Estimates, from a fitted model

For each compound: ML-estimated Poisson coefficient; ML-estimated thermal conductivity [W m⁻¹ K⁻¹]; ML-estimated Debye characteristic temperature [kelvins]; ML-estimated hardness [GPa]; ML-estimated polycrystalline bulk modulus [GPa]
LaAl0.27Ni4.73: 0.31, 25.6, 370, 5.4, 140
CsAgSnF4: 0.32, 0.433, 170, 1.42, 25
Br<sub>4</sub>Zr: 0.27, 0.93, 130, 0.73, 11
Ba<sub>0.42</sub>Ni<sub>4</sub>Sb<sub>9.22</sub>Sn<sub>2.78</sub>: 0.27, 13.5, 250, 4.54, 78
RhNiCr (Fm-3m): 0.29, 29.9, 430, 2.08, 200
HfTi<sub>4</sub>C<sub>4</sub>O: 0.20, 25.4, 700, 22.8, 230